Estimated by a model fitted to DFT

compound & space group & case & functional & remark & result \\
\hline
AlAs & - & C_Al-Li_Al associate & ML-HSE & - & binding energy (positive if they attract) (C_Al(+1) + Li_Al(-2) → C_Al–Li_Al(-1)) 1.01 eV \\
ZnTe & - & Co interstitial migration, q=+2 & surrogate HSE & - & migration barrier 0.49 eV \\
β-Ga2O3 & - & Mg_Ga-Y_Ga associate & ML-predicted HSE & - & binding energy (positive if they attract) (Mg_Ga(-1) + Y_Ga(0) → Mg_Ga–Y_Ga(-1)) 0.04 eV \\
ZnO & - & Mo interstitial migration, q=+3 & ML-r²SCAN & - & migration barrier 1.25 eV \\
2H-MoS2 & - & Cl_S-Fe_i associate & ML-HSE & shallow levels aren't counted & transition level above valence band (+1/0) 1.21 eV \\
bixbyite In2O3 & - & Be_In-Va_O associate & ML-estimated HSE & shallow levels aren't counted & transition level below conduction band (+2/+1) 2.08 eV \\
Ge & - & vacancy-mediated Cr diffusion on the Ge sublattice, q=-1 & estimated r²SCAN & - & migration barrier 0.97 eV \\
cubic Y2O3 & Ia-3 & Ag_Y-Co_i associate & surrogate HSE & - & binding energy (positive if they attract) (Ag_Y(-1) + Co_i(+2) → Ag_Y–Co_i(+1)) 1.83 eV \\
rhombohedral YOF & - & vacancy-mediated Sr diffusion on the Y sublattice, q=-4 & surrogate r²SCAN & - & migration barrier 2.94 eV \\
baddeleyite (ZrO2) & - & La_Zr-Cu_i associate & estimated HSE & - & binding energy (positive if they attract) (La_Zr(-1) + Cu_i(+2) → La_Zr–Cu_i(+1)) 0.57 eV \\
monoclinic HfO2 & - & Te_O-Va_O associate & surrogate HSE & shallow levels aren't counted & transition level above valence band (0/-1) 5.2 eV \\
InP & - & K_In-N_i associate & surrogate HSE & - & binding energy (positive if they attract) (K_In(-2) + N_i(0) → K_In–N_i(-2)) 0.4 eV \\